A fitted model's guesses for possibly hypothetical materials

ML-r2SCAN predicts that FeTe2 (Pa-3) has an electronic contribution to the dielectric constant from r2SCAN of 19.7.
ML-HSE06 gives F6MgZn2 (Cmce) an ε_inf of 2.20.
ML-HSE06 predicts that CrMnNbO6 (P312) has an ε_inf of 6.65.
ML-r²SCANh predicts that Ga2HgMg3Se9 (Pc) has an ε_inf of 5.77.
ML-r2SCAN predicts that Ge2O24SiSn9 (P3m1) has an ε_inf of 3.89.
ML-HSE06 predicts that As2LaO8 (C2/c) has an ε_inf of 3.10.
ML-r²SCAN+U and HSE06 gives Sr3ScAsO7 (I4mm) an ε_inf of 3.62.
ML-HSE06, on the structure from r²SCAN+U predicts that BaInCrF6 (P3m1) has an ε_inf of 2.88.
ML-r2SCAN predicts that Br14Cs6Mg3Pd (Pnma) has an ε_inf of 3.05.
ML-r2SCAN predicts that AlN5Si3 (Pm) has an ε_inf of 4.02.
ML-r2SCAN gives Ac2ZrP2N6 (R-3m) an electronic contribution to the dielectric constant from r2SCAN of 6.85.
ML-r²SCAN and r²SCAN+rVV10 predicts that Ca6O8Th (I-42m) has an ε_inf of 3.54.